Task: estimate the ML-r2SCAN+U result for the Ca_Ti–Ti_Ca double antisite in monoclinic Ca1 F5 Ti1 in C2/c, #15 (charge: 0).
Answer: energy to exchange two nearby atoms 1.87 eV

Task: estimate the ML-r2SCAN result for Pd and Zn on each other's sites in Zn5Pd in Cmmm (charge: 0).
Answer: energy to exchange two nearby atoms 0.17 eV

Task: estimate the ML-r2SCAN result for paired Al-on-V and V-on-Al antisites in orthorhombic Al1 Nb6 V1 in Cmmm, #65 (charge: 0).
Answer: energy to exchange two nearby atoms -0.11 eV

Q: What does ML-r2SCAN give for the Ir_Sn–Sn_Ir double antisite in cubic Ir1 Ru2 Sn1 in Fm-3m, #225 (charge: 0)?
A: The energy to exchange two nearby atoms is 0.97 eV.

Q: What does ML-r2SCAN give for Ge and Co on each other's sites in Np2Ti2GeCo in P4mm (charge: 0)?
A: The energy to exchange two nearby atoms is 0.81 eV.

Q: What does ML-r2SCAN give for Al and Ga on each other's sites in GaAl12 in Im-3 (charge: 0)?
A: The energy to exchange two nearby atoms is 0.23 eV.

Task: estimate the ML-r2SCAN result for Be and Cd on each other's sites in BeCdGe2P4 in I-4 (charge: 0).
Answer: energy to exchange two nearby atoms -0.02 eV

Q: What does ML-r2SCAN give for the Na_Be–Be_Na double antisite in monoclinic ordered Na0.5Li0.5BeF3 in C2/c, #15 (charge: 0)?
A: The energy to exchange two nearby atoms is 2.02 eV.

Task: estimate the ML-r2SCAN result for the Ag_Zn–Zn_Ag double antisite in stannite-type Ag2ZnGeS4 (charge: 0).
Answer: energy to exchange two nearby atoms 0.26 eV

Task: estimate the ML-r2SCAN result for the Sn_Y–Y_Sn double antisite in hexagonal Cu1 Sn1 Te7 Y3 in P63, #173 (charge: 0).
Answer: energy to exchange two nearby atoms 1.10 eV

Task: estimate the ML-r2SCAN result for the P_Zn–Zn_P double antisite in orthorhombic O8 P2 Zn3 in Aea2, #41 (charge: 0).
Answer: energy to exchange two nearby atoms 3.98 eV

Q: What does ML-r2SCAN give for the C_Ni–Ni_C double antisite in zincblende NiC (charge: 0)?
A: The energy to exchange two nearby atoms is 3.79 eV.

Task: estimate the ML-r2SCAN result for As and Mo on each other's sites in NbMoAs2S4 in P21/m (charge: 0).
Answer: energy to exchange two nearby atoms 3.79 eV

Task: estimate the ML-r2SCAN result for Mo and Ti on each other's sites in Ti5MoSb2 in I4/mmm (charge: 0).
Answer: energy to exchange two nearby atoms -0.05 eV

Task: estimate the ML-r2SCAN result for C and Ge on each other's sites in Ge3C in P-4m2 (charge: 0).
Answer: energy to exchange two nearby atoms 0.45 eV

Task: estimate the ML-r2SCAN result for the Mg_Bi–Bi_Mg double antisite in orthorhombic Bi2 Mg8 O11 in Aem2, #39 (charge: 0).
Answer: energy to exchange two nearby atoms 1.09 eV